A fitted model's guesses for materials that may not exist (not calculations).

## Rb₆Ba₆Hf₄IrTa₇O₃₆ (space group P3m1, trigonal)
ML-DFT (r2SCAN) results
bulk modulus: 176 GPa

## AgMg₂ScS₄ (space group Pmn2₁, orthorhombic), temperature: 300
ML-DFT (r2SCAN) results
mean lattice thermal conductivity with one isotope of each element at 300 K by the Boltzmann equation in r2SCAN: 1.94 W/(m K)

## Ru3SeS5 (space group Pmn21)
ML-DFT (r2SCAN) results
static dielectric constant: 18.7

## CuMg14BS16 (space group R-3m), (0001) surface
ML-r2SCAN+D4 results
ionization energy: 5.34 eV

## amorphous Sc45Hf40B15 oxide
ML-r2SCAN with HSE06's shift results
remark: a learned potential made the glass; this method failed a lab check
predicted Tauc gap: 5.51 eV

## Pm-3m NbIr3(111) on Cmmm CdUO4(010)
ML-r2SCAN+rVV10 results
remark: this method failed a lab check
work of separation: 2.06 J/m²

## Ba₇Bi₃O₂ (space group I4/mmm, tetragonal)
ML-DFT (r2SCAN) results
formation energy: -1.69 eV per atom

## CuFeSiS4 (space group I-4)
ML-hybrid DFT (HSE06) results
predicted band gap: 1.83 eV

## Pt(111) on MgGa₂O₄(001)
ML-r2SCAN+rVV10 with HSE06 band edges results
electron barrier: 2.35 eV

## largely disordered TiW electrode on a-Al₂O₃
ML-DFT (r2SCAN) results
remark: a learned potential made the glass; this method failed a lab check
effective work function: 3.92 eV

## CsHg₄Ga₅Se₁₂ (space group P1, triclinic), V_Hg defect
ML-hybrid DFT (HSE06) results
remark: further charges may be stable
transition level above valence band (0/-1): 0.52 eV

## Pm-3m Ca3BiN(100) on P42/mnm MgTa2O6(101)
ML-r2SCAN+rVV10 with HSE06 band edges results
valence offset (film less substrate): 4.17 eV

## Bi₂ZrO₅ (space group P4₂, tetragonal)
ML-DFT (r2SCAN) results
electronic permittivity by r2SCAN: 5.40

## CaMg₃O₄ (space group Cmmm, orthorhombic), Li_Mg defect
ML-DD-RSH-CAM results
remark: further charges may be stable
transition level above valence band (0/-1): 1.80 eV

## K3Na3Te7Pt3W2 (space group R3), at 300 K
ML-DFT (r2SCAN) results
isotopically pure lattice thermal conductivity: 0.37 W/(m K)

## Cd₂OsCl₈ (space group C2/m, monoclinic)
ML-r2SCAN+rVV10 results
hole mass: 5.1 m_e

## Ni(001) on BaO(110) (rock salt structure)
ML-r2SCAN+rVV10 results
remark: this method failed a lab check
work of separation: 1.55 J/m²

## AlSi (space group P212121)
ML-DFT (r2SCAN) results
bulk modulus: 88 GPa

## HfTeO₄ (space group Pca2₁, orthorhombic)
ML-r2SCAN+D4 results
remark: without LO-TO splitting
highest zone-center phonon: 799 cm⁻¹

## YSc₂AgC (111) surface (space group P4/mmm, tetragonal)
ML-DFT (r2SCAN) results
work function: 3.27 eV

## R-3m BaTiF6(11-20) on Fd-3m Si(111), fit 4
ML-r2SCAN+rVV10 with HSE06 band edges results
valence offset (film less substrate): -5.69 eV

## In₃TaTe₄ (space group I4̄3m, cubic)
ML-r2SCAN+rVV10 results
predicted band gap: 1.37 eV

## Li₃LaRh₃S₆NO₄ (101̄) surface (space group P1̄, triclinic), from the bulk band edges
ML-hybrid DFT (HSE06) results
ionization energy: 5.41 eV

## TiSe₂–ML MoTe₂ interface
ML-r2SCAN+rVV10 results
unrelaxed work of separation: 0.30 J/m²